ML estimates for materials that may not exist:

junction between KNbO3 and LaGa0.5In0.5O3 (substrate: CaHfO3(001)) / an ML model of a dielectric-dependent hybrid + spin-orbit coupling (remark: this method failed a lab check) / conduction band step from KNbO3 to LaGa0.5In0.5O3: 2.4 eV
junction between PbSnO3 and LaAl0.5Lu0.5O3 (substrate: PbHf0.25Ti0.75O3(001)) / an ML model of a dielectric-dependent hybrid + spin-orbit coupling (remark: this method failed a lab check) / conduction band step from PbSnO3 to LaAl0.5Lu0.5O3: 3.1 eV
junction between β-(In0.25Ga0.75)2O3 and β-AlGaO3 (substrate: β-Al0.5In0.25Ga1.25O3(−201)) / an ML model of a dielectric-dependent hybrid + spin-orbit coupling (remark: this method failed a lab check) / conduction band step from β-In0.5Ga1.5O3 to β-AlGaO3: 1.0 eV
junction between NaTaO3 and Ba0.5Ca0.5TiO3 (substrate: SrTiO3(001)) / an ML model of a dielectric-dependent hybrid + spin-orbit coupling (remark: this method failed a lab check) / conduction band step from NaTaO3 to Ba0.5Ca0.5TiO3: -0.5 eV
junction between β-(Al0.75Ga0.25)2O3 and β-Al1.25In0.5Ga0.25O3 (substrate: β-Al0.5Ga1.5O3(010)) / an ML model of a dielectric-dependent hybrid + spin-orbit coupling (remark: this method failed a lab check) / conduction band step from β-Al1.5Ga0.5O3 to β-Al1.25In0.5Ga0.25O3: -1.2 eV
junction between La0.5Bi0.5InO3 and AgTa0.25Sb0.75O3 (substrate: KTaO3(001)) / an ML model of a dielectric-dependent hybrid + spin-orbit coupling (remark: this method failed a lab check) / conduction band step from La0.5Bi0.5InO3 to AgTa0.25Sb0.75O3: -2.4 eV
junction between PbHfO3 and K0.5Ag0.5NbO3 (substrate: LaScO3(001)) / an ML model of a dielectric-dependent hybrid + spin-orbit coupling (remark: this method failed a lab check) / conduction band step from PbHfO3 to K0.5Ag0.5NbO3: -1.1 eV
junction between KNbO3 and PbSnO3 (substrate: LaAl0.5Ga0.5O3(001)) / an ML model of a dielectric-dependent hybrid + spin-orbit coupling (remark: this method failed a lab check) / conduction band step from KNbO3 to PbSnO3: 0.9 eV
junction between NaNbO3 and CaZr0.5Ge0.5O3 (substrate: AgSbO3(001)) / an ML model of a dielectric-dependent hybrid + spin-orbit coupling (remark: this method failed a lab check) / conduction band step from NaNbO3 to CaZr0.5Ge0.5O3: 2.7 eV
junction between PbZr0.25Ti0.75O3 and LaScO3 (substrate: BiAl0.25Sc0.75O3(001)) / an ML model of a dielectric-dependent hybrid + spin-orbit coupling (remark: this method failed a lab check) / conduction band step from PbZr0.25Ti0.75O3 to LaScO3: 2.8 eV
LaScO3/LaAl0.25Sc0.75O3 on SrHfO3(001) / an ML model of a dielectric-dependent hybrid + spin-orbit coupling (remark: this method failed a lab check) / conduction band step from LaScO3 to LaAl0.25Sc0.75O3: 0.1 eV
junction between β-Al0.75In0.25GaO3 and β-Al0.5In0.5GaO3 (substrate: β-Al0.5Ga1.5O3(−201)) / an ML model of a dielectric-dependent hybrid + spin-orbit coupling (remark: this method failed a lab check) / conduction band step from β-Al0.75In0.25GaO3 to β-Al0.5In0.5GaO3: -0.5 eV
junction between β-(Al0.75Ga0.25)2O3 and β-Al0.75In0.5Ga0.75O3 (substrate: β-AlGaO3(001)) / an ML model of a dielectric-dependent hybrid + spin-orbit coupling (remark: this method failed a lab check) / conduction band step from β-Al1.5Ga0.5O3 to β-Al0.75In0.5Ga0.75O3: -1.4 eV
junction between β-(Al0.25Ga0.75)2O3 and β-Al0.5In0.25Ga1.25O3 (substrate: β-In0.5Ga1.5O3(001)) / an ML model of a dielectric-dependent hybrid + spin-orbit coupling (remark: this method failed a lab check) / conduction band step from β-Al0.5Ga1.5O3 to β-Al0.5In0.25Ga1.25O3: -0.1 eV
junction between β-(Al0.375Ga0.625)2O3 and β-(In0.25Ga0.75)2O3 (substrate: β-AlGaO3(−201)) / an ML model of a dielectric-dependent hybrid + spin-orbit coupling (remark: this method failed a lab check) / conduction band step from β-Al0.75Ga1.25O3 to β-In0.5Ga1.5O3: -0.9 eV
junction between Ba0.5Ca0.5Sn0.5Ti0.5O3 and Sr0.5Pb0.5Zr0.75Ti0.25O3 (substrate: PbSnO3(001)) / an ML model of a dielectric-dependent hybrid + spin-orbit coupling (remark: this method failed a lab check) / conduction band step from Ba0.5Ca0.5Sn0.5Ti0.5O3 to Sr0.5Pb0.5Zr0.75Ti0.25O3: -0.2 eV
NaNbO3/Ba0.5Ca0.5Sn0.75Ti0.25O3 on KNbO3(001) / an ML model of a dielectric-dependent hybrid + spin-orbit coupling (remark: this method failed a lab check) / conduction band step from NaNbO3 to Ba0.5Ca0.5Sn0.75Ti0.25O3: 1.4 eV
junction between KNbO3 and BaSnO3 (substrate: BaTiO3(001)) / an ML model of a dielectric-dependent hybrid + spin-orbit coupling (remark: this method failed a lab check) / conduction band step from KNbO3 to BaSnO3: 0.1 eV
β-Al0.75In0.25GaO3/β-Al0.75Ga1.25O3 on β-AlIn0.25Ga0.75O3(010) / an ML model of a dielectric-dependent hybrid + spin-orbit coupling (remark: this method failed a lab check) / conduction band step from β-Al0.75In0.25GaO3 to β-Al0.75Ga1.25O3: 0.3 eV
junction between β-(In0.125Ga0.875)2O3 and β-(In0.25Ga0.75)2O3 (substrate: β-Al0.25In0.25Ga1.5O3(010)) / an ML model of a dielectric-dependent hybrid + spin-orbit coupling (remark: this method failed a lab check) / conduction band step from β-In0.25Ga1.75O3 to β-In0.5Ga1.5O3: -0.2 eV
junction between Ba0.5Sr0.5ZrO3 and Ba0.5Sr0.5HfO3 (substrate: LaSc0.5In0.5O3(001)) / an ML model of a dielectric-dependent hybrid + spin-orbit coupling (remark: this method failed a lab check) / conduction band step from Ba0.5Sr0.5ZrO3 to Ba0.5Sr0.5HfO3: 0.4 eV
junction between β-(Al0.125Ga0.875)2O3 and β-(In0.25Ga0.75)2O3 (substrate: β-AlIn0.25Ga0.75O3(001)) / an ML model of a dielectric-dependent hybrid + spin-orbit coupling (remark: this method failed a lab check) / conduction band step from β-Al0.25Ga1.75O3 to β-In0.5Ga1.5O3: -0.6 eV
junction between BaZr0.5Ti0.5O3 and KTaO3 (substrate: AgNbO3(001)) / an ML model of a dielectric-dependent hybrid + spin-orbit coupling (remark: this method failed a lab check) / conduction band step from BaZr0.5Ti0.5O3 to KTaO3: -0.5 eV
junction between BaTi0.75Ge0.25O3 and KNbO3 (substrate: GdGaO3(001)) / an ML model of a dielectric-dependent hybrid + spin-orbit coupling (remark: this method failed a lab check) / conduction band step from BaTi0.75Ge0.25O3 to KNbO3: -0.6 eV